# Estimates from a network trained on simulations for known or invented materials (not simulated directly)

Nb2VO6 (niobium vanadium oxide) (Pbcn) by ML-DD-r2SCANH with spin-orbit coupling -> predicted energy band gap 1.54 eV
Ta6Nb4O7 (tantalum niobium oxide) (P4/mmm) by ML-HSE06 -> predicted energy band gap 0.00 eV
CaGaS2F (P4/nmm) by ML-HSE06 -> predicted energy band gap 1.85 eV
GeAs3Pb2F15 (P-1) by ML-HSE06 -> predicted energy band gap 6.02 eV
Cs2PaSI5 (R-3) by ML-HSE06 -> predicted energy band gap 2.74 eV
LiCdBr3 (lithium cadmium bromide) (Pnma) by ML-HSE06 -> predicted energy band gap 4.17 eV
CsAg2VS4 (cesium silver vanadium sulfide) (Ama2) by ML-HSE06 -> predicted energy band gap 1.96 eV
Al2SiTe (P-4m2) by ML-HSE06 -> predicted energy band gap 0.90 eV